Note: every value here is a machine-learned estimate of the named method's result; none was calculated or measured. Some random noise has been added.

In the ML-HSE06 description of the complex formed by the vanadium interstitial and the Fe interstitial in hexagonal boron nitride, the binding energy Eb (positive means attraction) for neutral defects is 1.82 eV.
Based on ML-HSE06, the overall binding energy for a cluster of one N and two Sb substituted next to a vacancy in diamond-cubic Ge (Fd-3m) (remark: all defects neutral) is estimated at about 4.9 eV.
Checked the ML-r2SCAN segregation energy (best interface site versus semiconductor bulk, negative values favour pile-up) for the vanadium interstitial placed at the MgIn (relaxed from COD 1538230)-on-Si(100) interface (remark: an idealized interface) and got -1.1 eV.
Based on ML-r2SCAN, the interfacial segregation energy (energy at the preferred interface site, taking the semiconductor interior as zero) for an extra vanadium atom between lattice sites at an interface site in the HfSi/SiGe(110) stack (remark: an idealized interface) is estimated at -2.6 eV.
Checked the ML-r2SCAN interface segregation energy (lowest-energy interface site minus semiconductor bulk site) for an interface between a-Al₂Hf₂O₇ and Si(100) containing S on a host lattice site (remark: an idealized interface; a learned potential made the glass) and got -1.5 eV.
[ML-r2SCAN+rVV10] The relaxed interfacial work of separation for the Pt(001)/Si₂N₂O(110) junction incorporating 0.62 ML of F (remark: this method failed its lab check) is 0.7 J m⁻².
Using ML-r2SCAN, we find that the solute segregation energy (energy with the dopant at its preferred interface site less that with it in the semiconductor) for the Zn interstitial located at the SiGe(110)/Ni₂Si (Co2Si type) boundary (remark: an idealized interface) is about -2.25 eV.
The relaxed separation work that ML-r2SCAN assigns to a film of W(110) on CaZrO₃(001) with H at an areal density of 10.9 nm^-2 at the interface (remark: not checked against measurements) is about 0.9 J m⁻².
In the ML-HSE06 description of a Pd interstitial adjacent to a H interstitial in zinc-blende silicon carbide, the pairing energy (positive = bound) for neutral pair from neutral constituents is about 2.2 eV.
